# Approximate values from a learned model for real and hypothetical materials (not first-principles results)

With ML-RPBE, we obtain for a (041) slab of Pt$_{5}$Zn$_{2}$Ge [Pbam] an adsorption energy of OH by RPBE of 0.38 eV.
Calculations on Sr$_{3}$LaGa$_{8}$Cu$_{6}$Au$_{2}$ [P-4m2] with ML-r²SCAN+rVV10 yield a bulk modulus of 79 GPa.
With ML-r2SCAN meta-GGA, we obtain for a (010) slab of Mg$_{2}$Co [Fddd] a surface energy of 1.10 J/m2.
Calculations on a TiCu/3C-SiC (110) Schottky contact with ML-r²SCAN with HSE06 band edges (remark: this method failed a lab check) yield an electron barrier of 0.29 eV.
With ML-r²SCAN+rVV10, we obtain for a neutral N vacancy in Ba24Sb6RhSe3N5 [P21/c] (N-rich) a formation energy of 1.47 eV.
Calculations on Ru2ZrSe6 [P-31m] with ML-r2SCAN meta-GGA yield an estimated band gap of 0.00 eV.
With ML-r²SCAN+rVV10, we obtain for the zinc (10-10)/monolayer lead iodide contact a unrelaxed work of separation of 0.25 J/m².
Calculations on a (110) slab of cesium tetrafluoromanganate(II) [I4/mmm] (from the bulk band edges) with ML-HSE06 hybrid DFT yield an ionization potential of 5.70 eV.